- WRh2AgNi2 in R-3m, #166: ML-DFT (r2SCAN) spin polarisation of current 7 %
- La2Rh4MnAs3 in P-4m2: ML-DFT (r2SCAN) spin polarisation of current 13 %
- Ni5Co2Sb2 in C2/m, #12: ML-DFT (r2SCAN) spin polarisation of current 61 %
- GaIn3Mn2 in P-3m1, #164: ML-DFT (r2SCAN) spin polarisation of current 44 %